Estimated by a model fitted to DFT

When Mg on Si's site next to Se on N's site in Si2N2O (Cmc21) is calculated with surrogate HSE06 hybrid DFT, the binding energy (isolated defects minus complex) for Mg_{Si}⁻² + Se_{N}⁺¹ → (Mg_{Si}-Se_{N})⁻¹ is 2.15 eV. When a Co–Ga defect pair (Co_{i}–Ga_{As}) in GaAs is calculated with surrogate HSE06 hybrid DFT (remark: shallow levels aren't counted), the trap level Et − Ev (0/-1) is 0.48 eV. We ran estimated r2SCAN meta-GGA on Mn migration by the interstitial mechanism in Al2O3 (C2/m) (θ-phase, charge +1) and found that its migration barrier is 0.43 eV. We ran surrogate HSE06 hybrid DFT on vanadium in an interstitial position next to a Ti dopant on an Al site in AlN (remark: shallow levels aren't counted) and found that its trap level Et − Ev (+2/+1) is 2.73 eV. When a vacancy–Zn defect pair (V_{Ge}–Zn_{Ge}) in Ge is calculated with ML-HSE06 hybrid DFT, the binding energy (isolated defects minus complex) for Zn_{Ge}⁻² + V_{Ge}⁰ + h⁺ → (Zn_{Ge}-V_{Ge})⁻¹ is 1.28 eV. We ran ML-predicted HSE06 hybrid DFT on a K–vacancy defect pair (K_{i}–V_{B}) in h-BN (P6_3/mmc, No. 194) and found that its binding energy (isolated defects minus complex) for EF = Ev + Eg/2 is 4.07 eV. We ran ML-predicted HSE06 hybrid DFT on a Cu–Sn defect pair (Cu_{i}–Sn_{C}) in diamond (C) and found that its binding energy (isolated defects minus complex) for p-type limit, EF = Ev is 0.01 eV. We ran ML-predicted HSE06 hybrid DFT on a P–Cl defect pair (P_{Te}–Cl_{Te}) in CdTe and found that its binding energy (isolated defects minus complex) for Cl_{Te}⁺¹ + P_{Te}⁻¹ → (Cl_{Te}-P_{Te})⁰ is 0.37 eV.